YAl0.25In0.75O3/Ca0.5Pb0.5HfO3 on PbHf0.75Sn0.25O3(001); an ML model of a dielectric-dependent hybrid + spin-orbit coupling (remark: this method failed a lab check); ΔEc (Ca0.5Pb0.5HfO3 relative to YAl0.25In0.75O3): 0.17 eV
melt-quenched amorphous arsenic-selenium-sulfur (7 at.% As, 86 at.% Se and 7 at.% S); an ML model of a learned potential; ρ: 3.94 g cm⁻³
RbSn2GeS5 in P2; ML-HSE; predicted VBM–CBM gap: 1.49 eV
melt-quenched amorphous germanium-antimony-tellurium-selenium (24 at.% Ge, 25 at.% Sb, 28 at.% Te and 23 at.% Se); ML-r2SCAN+rVV10 (remark: a learned potential made the glass); ρ: 5.44 g cm⁻³
MgBe2O3 in Fdd2; ML-r2SCAN+rVV10; predicted VBM–CBM gap: 5.89 eV
melt-quenched amorphous Al31.2Zr7.3O61.5; ML-r2SCAN+rVV10 (remark: a learned potential made the glass); Young's modulus: 154 GPa
Nb3PdLi2 in P-3m1; ML-r²SCAN; predicted VBM–CBM gap: 0.00 eV
Hg3Mo8Se16 in Cmmm; ML-r2SCAN+rVV10; CBM effective mass: 1.36 m₀
potassium tetrabromoplatinate(II) (K2PtBr4) in P4/mmm, K vacancy migration, ion charge: 1, path: the easiest; ML-r2SCAN+rVV10 on a learned potential's paths; diffusion energy barrier: 0.56 eV
TlZr/SiO2; ML-r²SCAN (remark: a learned potential made the glass); work of adhesion Wad for rigid separation: 0.32 J/m^2
amorphous Ge37Si5Sb5Se43Te10; ML-r2SCAN+D3 (remark: a learned potential made the glass); predicted Eg (without band tails): 1.40 eV
melt-quenched amorphous lead-germanium-antimony-sulfur (32 at.% Pb, 28 at.% Ge, 17 at.% Sb and 23 at.% S); ML-r2SCAN+rVV10 (remark: a learned potential made the glass); Young's modulus: 34.3 GPa
melt-quenched amorphous Ta17.2Al10.6La5.3O66.9; ML-r²SCAN (remark: a learned potential made the glass); formation energy E_f: -3.14 eV per atom
monoclinic Pt6Si5(001)/rhombohedral Bi2Te3(0001) stack; ML-r2SCAN+rVV10 with HSE06 band edges (remark: this method failed a lab check); electron injection barrier: -0.68 eV
Ga8SbAs7 in F-43m, interchange of one As atom and one Sb atom, charge: 0; ML-r²SCAN; total energy change on exchanging the positions of two nearby atoms: -0.28 eV
WFe4Al in F-43m, (331) face; ML-r²SCAN; surface energy per unit area: 2.63 J/m^2
amorphous iron-zirconium-silicon (70 at.% Fe, 12 at.% Zr and 18 at.% Si); ML-r²SCAN (remark: a learned potential made the glass); ρ: 6.94 g cm⁻³
BaCu2GeSe4 in P3121, F incorporated on the Se sublattice; an ML model of the study of a defect (r2SCAN, against HSE06's band edges) (remark: further charges may be stable); formation energy of the defect with the Fermi level at mid-gap, under growth conditions that favour it: 1.71 eV
hexagonal Nd(0001)/rock-salt MgO(100) stack; ML-r2SCAN+rVV10 with HSE06 band edges (remark: this method failed a lab check; 4f levels left out); electron injection barrier: 2.02 eV
monolayer phosphorene/Sc(0001); ML-r2SCAN+rVV10; work of adhesion W_adh for rigid separation: 4.81 J/m^2
Na3Sr2Ni3Sb6 in P21/m, interchange of one Sb atom and one Sr atom, charge: 0; ML-r²SCAN; total energy change on exchanging the positions of two nearby atoms: 2.12 eV
Ba2NbVO6 in I-42m; ML-r²SCAN; B0: 165 GPa
melt-quenched amorphous potassium-arsenic-tellurium-selenium (18 at.% K, 44 at.% As, 30 at.% Te and 8 at.% Se); ML-r2SCAN+rVV10 (remark: a learned potential made the glass); ρ: 4.81 g cm⁻³
strontium magnesium niobate (Sr3MgNb2O9) in P-3m1, (01-12) face, from the bulk band edges; ML-HSE; valence band maximum below the vacuum level: 6.59 eV